Estimates, from a fitted model

For each compound: ML-estimated Debye temperature [kelvin]; ML-estimated coefficient of thermal conductivity [W/(m K)]; ML-estimated formation enthalpy [eV/atom]; ML-estimated volume modulus [GPa]; ML-estimated shear modulus G [gigapascals]
Al2HoIr, 291, 18.2, -0.90, 130, 54
BaCuGe3, 305, 34.2, -0.42, 66, 38.1
Nd2Cu2Cd0.96Mg0.04, 193, 9.6, -0.28, 58, 18.0
O9S3Zn2, 372, 2.02, -1.57, 42, 25.2
Pd2SbSc, 236, 11.9, -0.94, 120, 33.8
ZnGeO3, 491, 7.2, -1.94, 200, 64
Se6Ta3Yb, 216, 2.10, -1.17, 78, 40.5
La7Ru3, 158, 0.80, -0.27, 45, 15.5